Estimates for ideal, clean interfaces

[ML-estimated r²SCAN+rVV10] Pnma Ru2Si(100) on Pm-3m SrTiO3(110) (remark: this method failed a lab check: work of separation): work of separation = 1.58 J m⁻²
[ML-estimated r²SCAN+rVV10] Ti9Se2(100) on Ti(0001): work of separation = 3.98 J m⁻²
[ML-estimated r²SCAN+rVV10] Ir(001)/TaN-terminated TaN(11−21) (ε-TaN type) interface (remark: this method has passed no lab check, and failed one on pairs that react): work of separation = 4.34 J m⁻²
[ML-estimated r²SCAN+rVV10] P42/n Hf3Ge(100) on P63/mmc AlTi4N3(0001): work of separation = 3.75 J m⁻²
[ML-estimated r²SCAN+rVV10] Sb(0001) on B-ended MgB2(0001) (aluminium diboride structure) (remark: this method has passed no lab check, and failed one on pairs that react): work of separation = 1.42 J m⁻²
[ML-estimated r²SCAN+rVV10] ZrSiS(001) on LaSe(100): work of separation = 1.13 J m⁻²
[ML-estimated r²SCAN+rVV10] CaZn2As2(0001) on ZnO2H2(001): work of separation = 0.91 J m⁻²
[ML-estimated r²SCAN+rVV10] HfSi(001) on ThS2(001) (remark: this method failed a lab check: work of separation): work of separation = 1.33 J m⁻²
[ML-estimated r²SCAN+rVV10] LaRhO3(001) on ilmenite-type CaSnO3(10-14): work of separation = 2.08 J m⁻²
[ML-estimated r²SCAN+rVV10] PdCu3(111) on Pt(111): work of separation = 3.83 J m⁻²
[ML-estimated r²SCAN+rVV10] Sr3P2O8(01-12) on Gd2Sn2O7(110): work of separation = 1.17 J m⁻²
[ML-estimated r²SCAN+rVV10] Mo3Si(100) on hexagonal Co(10-10): work of separation = 4.04 J m⁻²
[ML-estimated r²SCAN+rVV10] Pa-3 CuS2(100) on I41/amd YSi2(001): work of separation = 1.56 J m⁻²
[ML-estimated r²SCAN+rVV10] InTe(100) on ZrB2(10-11): work of separation = 1.46 J m⁻²
[ML-estimated r²SCAN+rVV10] Nb2C(201) on YMg(110): work of separation = 3.18 J m⁻²
[ML-estimated r²SCAN+rVV10] YSi(010) on Bi2O2S(011) (remark: this method failed a lab check: work of separation): work of separation = 2.06 J m⁻²
[ML-estimated r²SCAN+rVV10] MgCu2(100) on rhombohedral Al2O3(01-12) (remark: this method failed a lab check: work of separation): work of separation = 1.49 J m⁻²
[ML-estimated r²SCAN+rVV10] Ac(111) on VN(100): work of separation = 1.87 J m⁻²
[ML-estimated r²SCAN+rVV10] TiC(100) on PrPt2(110): work of separation = 2.65 J m⁻²
[ML-estimated r²SCAN+rVV10] V3Ge(100) on Ni3Se2(10-11): work of separation = 2.66 J m⁻²
[ML-estimated r²SCAN+rVV10] HgIn(01-12) on Nb3Se4(10-10): work of separation = 1.21 J m⁻²
[ML-estimated r²SCAN+rVV10] Mo2C(101) on Ca(111): work of separation = 2.47 J m⁻²
[ML-estimated r²SCAN+rVV10] R-3c Ti2O3(01-12) on Fm-3m Ir2P(110): work of separation = 2.24 J m⁻²
[ML-estimated r²SCAN+rVV10] Pm-3m YB6(111) on Pm-3m SrHg(110): work of separation = 1.21 J m⁻²
[ML-estimated r²SCAN+rVV10] NdS(100) on MoSi2(110): work of separation = 1.76 J m⁻²
[ML-estimated r²SCAN+rVV10] Ta2N(11-2-1) on NdGaO3(110) (remark: this method failed a lab check: work of separation): work of separation = 2.43 J m⁻²
[ML-estimated r²SCAN+rVV10] P63mc PbI2(0001) [4H polytype] on 4H SiC(0001)B: work of separation = 0.63 J m⁻²
[ML-estimated r²SCAN+rVV10] Ta2Te3(20-1) on Co2MnSn(111): work of separation = 1.57 J m⁻²
[ML-estimated r²SCAN+rVV10] Ta2Ni(211) on Ti(10-11): work of separation = 4.6 J m⁻²
[ML-estimated r²SCAN+rVV10] FeNi(101) on MnAs(10-11): work of separation = 2.74 J m⁻²
[ML-estimated r²SCAN+rVV10] Ti4O5(100) on PtCoO2(11-20): work of separation = 3.02 J m⁻²
[ML-estimated r²SCAN+rVV10] Mo(110) on Sc-ended ScB2(0001) (aluminium diboride structure) (remark: this method has passed no lab check, and failed one on pairs that react): work of separation = 3.73 J m⁻²